potassium orthosilicate (#2), point defect Al_Si / ML-HSE06 (remark: further charges may be stable) / transition level above valence band (+1/0) 0.40 eV
zinc molybdenum oxide (ZnMo₂O₇) (#4), point defect Hᵢ / ML-DD-RSH-CAM (remark: further charges may be stable) / transition level above valence band (+1/0) 4.80 eV
Be₂SeTe (#160), point defect Ni_Te / ML-DD-RSH-CAM (remark: further charges may be stable) / transition level above valence band (+1/0) 0.66 eV
hafnium oxysulfide (#198), point defect Nb_Hf / ML-r2SCAN with HSE06 band edges (remark: further charges may be stable) / transition level above valence band (+1/0) 2.12 eV
SiTe₆Y₃ (#12), point defect Y_Si / ML-r2SCAN with HSE06 band edges (remark: further charges may be stable) / transition level above valence band (+1/0) 0.50 eV
InNbO4 (P2/c), W on Nb's site / ML-HSE06 (remark: further charges may be stable) / transition level above valence band (+1/0) 3.86 eV
Cd2In2O5 (Ima2), Sm on Cd's site / ML-HSE06 (remark: further charges may be stable; 4f levels left out) / transition level above valence band (+1/0) 1.44 eV
Lu2SiO5 (C2/c), P on O's site / ML-DD-RSH-CAM (remark: further charges may be stable) / transition level above valence band (+1/0) 4.31 eV
Ba₃SeTe₂ (#164), point defect Seᵢ / ML-r2SCAN with HSE06 band edges (remark: further charges may be stable) / transition level above valence band (+1/0) 0.27 eV
H₃LiO₅S (#33), point defect N_O / ML-HSE06 (remark: further charges may be stable) / transition level above valence band (+1/0) 1.87 eV
NbS3 (P21/c), Br on S's site / ML-DD-RSH-CAM (remark: further charges may be stable) / transition level above valence band (+1/0) 0.35 eV
Cd₂SSe (#115), point defect F_Se / ML-HSE06 (remark: further charges may be stable) / transition level above valence band (+1/0) 1.75 eV
K2IrO3 (P-3), V on Ir's site / ML-r2SCAN with HSE06 band edges (remark: further charges may be stable) / transition level above valence band (+1/0) 1.21 eV
boron subarsenide (B₆As), point defect S_As / ML-HSE06 (remark: further charges may be stable) / transition level above valence band (+1/0) 2.04 eV
NaMnAlO4 (Pmmn), Na on Al's site / ML-r2SCAN with HSE06 band edges (remark: further charges may be stable) / transition level above valence band (+1/0) 0.93 eV
Al₄Mg₂O₁₈Si₅ (#66), point defect Pr_Mg / ML-r2SCAN with HSE06 band edges (remark: further charges may be stable; 4f levels left out) / transition level above valence band (+1/0) 5.58 eV
FGe₄K₅O₁₃Y₂ (#11), point defect V_F / ML-HSE06 (remark: further charges may be stable) / transition level above valence band (+1/0) 4.17 eV
radium gallium iron oxide (Ra₄Ga₃FeO₁₂) (#4), point defect Feᵢ / ML-HSE06 (remark: further charges may be stable) / transition level above valence band (+1/0) 2.03 eV
As₃Ca₂Ge₂P (#5), point defect V_P / ML-DD-RSH-CAM (remark: further charges may be stable) / transition level above valence band (+1/0) 0.60 eV
aluminum tin selenide (Al₄SnSe₇) (#7), point defect Mg_Al / ML-HSE06 (remark: further charges may be stable) / transition level above valence band (+1/0) 0.53 eV
AgBSe₂ (#122), point defect V_Se / ML-r2SCAN with HSE06 band edges (remark: further charges may be stable) / transition level above valence band (+1/0) 0.69 eV
OSSr₂ (#129), point defect V_Sr / ML-HSE06 (remark: further charges may be stable) / transition level above valence band (+1/0) 0.47 eV
LaNbO₅ (#14), point defect La_Nb / ML-r2SCAN with HSE06 band edges (remark: further charges may be stable) / transition level above valence band (+1/0) 1.19 eV
thallium magnesium gallium fluoride (TlMgGaF₆) (#74), point defect Mg_Ga / ML-DD-RSH-CAM (remark: further charges may be stable) / transition level above valence band (+1/0) 1.74 eV
aluminum nitride (#186), point defect Sb_Al / ML-HSE06 (remark: further charges may be stable) / transition level above valence band (+1/0) 3.26 eV
La-Cu-Bi compound La₃Cu₃Bi₄ (#220), point defect Bi_La / ML-DD-RSH-CAM (remark: further charges may be stable) / transition level above valence band (+1/0) 0.13 eV
ZnGaAsS (R3m), Al on Zn's site / ML-r2SCAN with HSE06 band edges (remark: further charges may be stable) / transition level above valence band (+1/0) 1.88 eV
aluminum vanadate (#82), point defect Mg_Al / ML-r2SCAN with HSE06 band edges (remark: further charges may be stable) / transition level above valence band (+1/0) 0.66 eV
zinc cadmium oxide (ZnCd₂O₃) (#166), point defect Zn_Cd / ML-HSE06 (remark: further charges may be stable) / transition level above valence band (+1/0) 0.19 eV
LaTa3O9 (C2/m), V on La's site / ML-DD-RSH-CAM (remark: further charges may be stable) / transition level above valence band (+1/0) 2.07 eV
Mg3Sb2 (P-3m1), Tb on Mg's site / ML-HSE06 (remark: further charges may be stable; 4f levels left out) / transition level above valence band (+1/0) 0.61 eV
potassium tungsten oxide (K₄WO₅) (#2), point defect V_O / ML-DD-RSH-CAM (remark: further charges may be stable) / transition level above valence band (+1/0) 5.21 eV